These calculated values have been blurred a little, so none is exact.

Approximate HSE06 | the complex formed by gallium on the zirconium site and chlorine on the oxygen site in m-ZrO₂ | metastable Ec − ε(3+/2+) | 4.55 eV
The value we adopt for the approximate HSE06 association energy (energy released on pairing) for neutral defects of the complex formed by a silicon monovacancy and fluorine on the oxygen site in zircon-type HfSiO₄ (remark: the host may rearrange around F_O–v_Si(0); F_O–v_Si can rearrange into a lower defect; v_Si(0) can rearrange into a lower defect; v_Si can rearrange into a lower defect) is about 6.6 eV.
The approximate HSE06 band alignment shift δ(E_Ge − E_Si) for tin substituted for germanium or silicon at the interface of Ge grown on Si(110) (1.59×10¹⁴ per cm²) is about -0.01 eV.
If approximate r2SCAN is used for the complex formed by sodium on the magnesium site and nitrogen on the oxygen site in MgO, the resulting lowest obtained energy ΔE_min at 4.7 Å defect spacing and charge -2, measured from the closest-pair configuration is -0.84 eV.
Based on approximate HSE06, the ΔEm for 3D migration for Clᵢ diffusion in rhombohedral LaAlO₃ (q=-1) (remark: The lowest form's or the saddle's largest moves, in the smaller cell and then in HSE06, add up to over 0.8 Å, so HSE06's value is less sure) is estimated at about 1.08 eV.
Checked the approximate r²SCAN+rVV10 ideal work of separation (unrelaxed) for monolayer ZrS₃ contacted by AuAl₂(111) (remark: the sheet didn't stay whole) and got 1.45 J m-2.
